Estimated by a model fitted to DFT

β-Si3N4, Sn replacing a Si atom paired with Sn replacing a Si atom by ML-HSE06 → binding energy with the Fermi level at the conduction band's bottom -1.24 eV
monoclinic HfO2 (space group P21/c), complex of substitutional Ag on the Hf sublattice and a Si_Hf substitution by estimated HSE06 → binding energy for Ag_Hf(-3) + Si_Hf(0) → Ag_Hf–Si_Hf(-3) 0.99 eV
alpha-GaN, Zn_Ga substitutional defect and Hf on the Ga sublattice side by side by ML-HSE06 → binding energy (positive if they attract) (Hf_Ga(+1) + Zn_Ga(-1) → Hf_Ga–Zn_Ga(0)) 0.57 eV
Hf0.5Zr0.5O2 in hafnia's polar orthorhombic form, with Hf and Zr in alternate (001) planes, single Ti atom replacing Hf adjacent to one I atom in place of a host O atom by ML-HSE06 → binding energy of the pair in charge state +5 1.4 eV